Estimated by a model fitted to DFT

Interstitially diffusing Ru carrying total charge 0 in AlAs in F-43m (zinc-blende) was studied in ML-r2SCAN, where its diffusion barrier equals 1.07 eV.

Within surrogate r2SCAN, Mo interstitial [+3] in BAs (zinc-blende) is found to have a migration barrier of 2.67 eV.

The Sn_Al-Zn_Al complex in wurtzite AlN in P63mc was studied in estimated HSE06, where its binding energy with pair and constituents neutral equals 4.39 eV.

An interstitial C atom and the Na-on-Hf substitution side by side in monoclinic HfO2 was studied in ML-estimated HSE06, where its binding energy (positive if they attract) (Na_Hf(-1) + C_i(+4) → Na_Hf–C_i(+3)) equals 2.23 eV.

Within ML-predicted HSE06, C on As's site next to Mo on Ga's site in zinc-blende GaAs is found to have a binding energy with the Fermi level at mid-gap of 0.45 eV.

Ar on interstitial sites, q = -2 in MgO in Fm-3m (rock-salt) was studied in ML-estimated HSE06, where its energy barrier for diffusion (excluding formation) equals 1.27 eV.

Within ML-estimated HSE06, the Ca_Si-C_i pair in silicon is found to have a binding energy of the +1 complex of 1.71 eV.

A complex of Ni at a Ti site and O replacing a Ti atom in anatase TiO2 was studied in ML-estimated HSE06 (remark: shallow levels aren't counted), where its ε(+2/+1) above the valence band maximum equals 1.35 eV.

Within estimated HSE06, the +3 state of substitutional N on the S sublattice diffusing with a S vacancy in ZnS (zinc-blende) is found to have a diffusion barrier of 1.76 eV.

Within estimated HSE06, W on Y's site next to interstitial N in bixbyite Y2O3 (remark: shallow levels aren't counted) is found to have a ε(-2/-3) referenced to the valence band edge of 5.08 eV.

Within surrogate HSE06, a complex of Cu on the W site and a Re_W substitution in 2H-WSe2 in P63/mmc is found to have a defect-pair binding energy for Cu_W(-2) + Re_W(+1) → Cu_W–Re_W(-1) of 0.97 eV.

Within ML-predicted HSE06, C on O's site next to Ta on Al's site in θ-Al2O3 (remark: shallow levels aren't counted) is found to have a location of ε(+5/+4) above the valence band edge of 0.89 eV.

A vacant La site and one Cd atom in place of a host La atom on neighbouring sites in hexagonal La2O3 in P-3m1 was studied in ML-HSE06 (remark: shallow levels aren't counted), where its depth of the 0/-1 level below the CBM equals 4.24 eV.

A Cu atom at an interstitial site beside As substituting for Si in alpha-quartz SiO2 was studied in estimated HSE06, where its charge-neutral pair binding energy equals 4.34 eV.

Within ML-estimated HSE06, a single Ba atom replacing Ce and one P atom in place of a host Ce atom side by side in ceria (CeO2) in Fm-3m (remark: shallow levels aren't counted) is found to have a thermodynamic +2/+1 level above the valence band of 0.43 eV.

Diffusion of interstitial vanadium in 4H-silicon carbide in P63mc, hexagonal (q=+2) was studied in ML-predicted r²SCAN, where its migration barrier equals 3.14 eV.